Estimates for ideal, clean interfaces

R-3m RbTmO2(10-14) on Fdd2 Au2O3(010) was studied in ML-estimated r²SCAN+rVV10, where its work of separation equals 1.6 J/m².
Pd7Se4(010)/CdZnTe2(112) [zincblende (110)] was studied in ML-estimated r²SCAN+rVV10 (remark: this method failed a lab check: work of separation), where its work of separation equals 1 J/m².
Within ML-estimated r²SCAN+rVV10, I-42d CdGeAs2(110) on F-43m Li2AgSb(110) is found to have a work of separation of 0.9 J/m².
TaRu(110)/Bi2O2Se(112) was studied in ML-estimated r²SCAN+rVV10 (remark: this method failed a lab check: work of separation), where its work of separation equals 2.6 J/m².
Within ML-estimated r²SCAN+rVV10, Pbam Y4C5(010) on P63/mmc Ru(10-10) is found to have a work of separation of 3.9 J/m².
Within ML-estimated r²SCAN+rVV10, WC(10-10)/Os(10-10) is found to have a work of separation of 5.5 J/m².
NiSi2(111) (fluorite type) with a Ta(110) overlayer was studied in ML-estimated r²SCAN+rVV10 (remark: this method has passed no lab check, and failed one on pairs that react), where its work of separation equals 3.8 J/m².
Within ML-estimated r²SCAN+rVV10, Li2O(111) (antifluorite type) with a Rh(001) overlayer (remark: this method failed a lab check: a work of adhesion's change between two substrates) is found to have a work of separation of 1.1 J/m².
Within ML-estimated r²SCAN+rVV10, cubic TaN(100)/GdSb(100) is found to have a work of separation of 2 J/m².
InPS4(100)/PbO(100) was studied in ML-estimated r²SCAN+rVV10, where its work of separation equals 0.2 J/m².
NaNO3(10-14)/CdP2(100) was studied in ML-estimated r²SCAN+rVV10, where its work of separation equals 0.4 J/m².
Within ML-estimated r²SCAN+rVV10, CaMg2N2(10-11)/RbPrSe2(10-11) is found to have a work of separation of 0.4 J/m².
SiO2(110) (I-42d)/BaMg2P2(0001) was studied in ML-estimated r²SCAN+rVV10, where its work of separation equals 1.9 J/m².
Within ML-estimated r²SCAN+rVV10, P-62m Pt2Ge(10-10) on Pnma Co2Si(100) is found to have a work of separation of 4.4 J/m².
V3B4(001)/Ba3SnO(110) was studied in ML-estimated r²SCAN+rVV10, where its work of separation equals 1.3 J/m².
Within ML-estimated r²SCAN+rVV10, VIr3(110)/Fe3C(010) is found to have a work of separation of 5.7 J/m².
Within ML-estimated r²SCAN+rVV10, Tl(0001) on TaN-ended Ta2N(10−11) (ε-Fe2N structure) (remark: this method has passed no lab check, and failed one on pairs that react) is found to have a work of separation of 1.4 J/m².
P63/mmc AuSn(10-10) on P63/mmc Zr(0001) was studied in ML-estimated r²SCAN+rVV10, where its work of separation equals 2.9 J/m².
Within ML-estimated r²SCAN+rVV10, NbIr(101)/ScAlN2(110) [wurtzite (10-10)] (remark: this method failed a lab check: work of separation) is found to have a work of separation of 3.3 J/m².
Ti2N(111)/ZnV2O6(001) was studied in ML-estimated r²SCAN+rVV10 (remark: this method failed a lab check: work of separation), where its work of separation equals 3.3 J/m².
HfGe2(010)/Ta5Ge3(110) was studied in ML-estimated r²SCAN+rVV10, where its work of separation equals 3.5 J/m².
Au(001) on B-ended MoB2(0001) (rhombohedral MoB2 structure) was studied in ML-estimated r²SCAN+rVV10 (remark: this method has passed no lab check, and failed one on pairs that react), where its work of separation equals 2.4 J/m².
Within ML-estimated r²SCAN+rVV10, hexagonal NbN(10-10)/Te2SO7(010) (remark: this method failed a lab check: work of separation) is found to have a work of separation of 0.5 J/m².
ferroelectric orthorhombic ZrO2(110)/LiB3O5(100) was studied in ML-estimated r²SCAN+rVV10, where its work of separation equals 1.9 J/m².